- Nd2YCr3Ge3O15 (P-1): ML-DD-r2SCANH with spin-orbit coupling (remark: 4f levels left out) predicted band gap 5.0 eV
- monolayer Bi2Te3 on Pt(110): ML-r2SCAN+rVV10 with HSE06 band edges (remark: this method failed a lab check) n-type barrier height -0.4 eV
- Tc dissolved in Ta at 900 K: ML-DFT (r2SCAN) ΔG_seg (bulk → GB) -0.2 eV
- MgPd on Si(001), with segregated Sc: ML-r2SCAN with HSE06 band edges (remark: this method failed a lab check) n-type barrier height 0.4 eV
- Pd(111) on Y2Si2O7(110) (thortveitite structure): ML-r2SCAN+rVV10 with HSE06 band edges n-type barrier height 3.1 eV
- amorphous SiO2/HfO2 with an oxide layer of 75% Zr and 25% La: ML-DFT (r2SCAN) (remark: a learned potential made the glass; this method failed a lab check; the HfO2 is largely crystalline) threshold-voltage change (ΔVTH) -0.26 V
- K3SbO4 (P-1), (011) surface, from the bulk band edges: ML-DFT (r2SCAN) ionisation energy 4.2 eV
- Rb2NaScCl6 (C2/m): ML-r2SCAN+U bulk modulus 21 GPa
- AlxGa1−xAs (x = 0.25)/InxGa1−xAs (x = 0.4375), strained to Al0.0625Ga0.9375As (001): ML-HSE06 with spin–orbit coupling (remark: this method failed a lab check) VBO (Al0.25Ga0.75As relative to In0.4375Ga0.5625As) -0.3 eV
- Na2TiCl6 (Pmc21): ML-r2SCAN+rVV10 CBM effective mass 8 mₑ
- KNb13O33 (P1, #1), 300 K: ML-r2SCAN+U lattice contribution to thermal conductivity in the isotopically pure limit 2.4 W/m-K
- Gd16O48PSb15 (R3, #146): ML-hybrid DFT (HSE06) predicted band gap 3.3 eV
- glassy zirconium gallium niobium oxide (Ga/(Zr+Ga+Nb) = 0.16, Nb/(Zr+Ga+Nb) = 0.07): ML-DFT (r2SCAN) (remark: a learned potential made the glass) DC dielectric constant 22
- IPrRh(100) (P4/nmm, #129): ML-r2SCAN+D4 workfunction 3.5 eV
- glassy Sb–S (54 at.% Sb and 46 at.% S): ML-DFT (r2SCAN) (remark: a learned potential made the glass) DC dielectric constant 25
- Al4B4Y (P42/nmc, #137), boron diffusion via vacancies, path: the easiest: ML-r2SCAN on a learned potential's paths migration barrier 2.0 eV